LaV3O9(001) slab in P2_1/m, No. 11, from the bulk band edges by ML-r²SCAN -> VBM depth below vacuum 7.8 eV